These notes report only estimates from a machine-learned model of what the named methods would give, not calculations or measurements. Some random noise has been added.

For the interstitial-to-cluster binding energy for one vanadium atom in an interstitial position bound to a monovacancy with three As substituted in its first shell in diamond-cubic Ge (remark: all defects neutral), the ML-hybrid DFT (HSE06) value is 2.8 eV.
We report the ML-hybrid DFT (HSE06) pair binding energy for neutral defects (> 0 is attractive) for a pair made of an interstitial Ta atom and substitutional Ti (Ta_i–Ti_Si) in elemental silicon-I as about 1.7 eV.
In ML-hybrid DFT (HSE06), the E$_{b}$ (positive means attraction) for neutral pair from neutral constituents associated with interstitial C next to interstitial Mn in diamond cubic Si (Fd-3m) is about 1.8 eV.
In ML-hybrid DFT (HSE06), the binding energy of the complex (neutral defects, isolated defects minus complex) associated with La on Si's site next to Ru on Si's site in diamond cubic Si (Fd-3m) is about 2.0 eV.
Modelling a nearest-neighbor Pt_Ge–La_Ge pair in zincblende SiGe (alloy with ordered site occupancy) with ML-hybrid DFT (HSE06), one finds that the Eb for neutral defects (positive means attraction) is 1.4 eV.
The ML-hybrid DFT (HSE06) value of the binding energy (positive if they attract) (between neutral defects) for the complex formed by a Be-on-Ge substitution and W in an interstitial position in zinc-blende SiGe (an ordered alloy) is 1.38 eV.
For a dopant-vacancy complex of composition MgV in Ge after capturing one tantalum atom in an interstitial position, we find the ML-hybrid DFT (HSE06) interstitial detachment energy (cost of moving the added interstitial far from the cluster, all species neutral) to be 2.7 eV.
In the ML-hybrid DFT (HSE06) description of the Fe-In pair (Fe(i)–In(Si)) in zinc-blende SiGe (F-43m, #216, compositionally ordered alloy), the Eb (neutral pair from neutral constituents, positive = bound) is about 1.41 eV.
For Re_Si–N_i in diamond cubic silicon (No. 227), the association energy (neutral pair from neutral constituents, positive means attraction) at the ML-hybrid DFT (HSE06) level of theory is 1.6 eV.
[ML-hybrid DFT (HSE06)] The complex binding energy for neutral defects (> 0 is attractive) for the Ru<sub>i</sub>-Co<sub>Ge</sub> associate in diamond-cubic germanium is 1.6 eV.
System: the complex formed when a single palladium interstitial joins a cluster of one Sn substituted next to a vacancy in diamond cubic Si (Fd-3m); functional: ML-hybrid DFT (HSE06); interstitial detachment energy (cost of moving the added interstitial far from the cluster, all species neutral): 3.83 eV.
The value we adopt for the ML-hybrid DFT (HSE06) incremental interstitial binding energy of oxygen at an interstitial site added to the BeV complex in diamond-cubic Ge (Fd-3m) (remark: all defects neutral) is about 2.5 eV.
ML-hybrid DFT (HSE06) E<sub>bind</sub> (isolated defects minus complex) for neutral defects for the Mn<sub>Ge</sub>–Cr<sub>Ge</sub> center in zincblende Si<sub>0.5</sub>Ge<sub>0.5</sub> (F-43m, alloy with ordered site occupancy): about 0.1 eV.
For reference, the ML-hybrid DFT (HSE06) sequential binding energy (energy with which the preformed neutral cluster holds one further neutral interstitial) for the molybdenum interstitial bound to a vacancy with four Si on neighbouring lattice sites in diamond-cubic Ge (Fd-3m) is 4.11 eV.
With the ML-hybrid DFT (HSE06) functional, the binding energy E_b (neutral pair from neutral constituents, energy cost of separating the pair) for the complex formed by an interstitial Cu atom and substitutional Co in Ge works out to about 1.6 eV.
We consider a pair made of a Cr interstitial defect and a Pd interstitial defect in elemental silicon-I, for which the ML-hybrid DFT (HSE06) binding energy (positive if they attract) (between neutral defects) is about 1.36 eV.
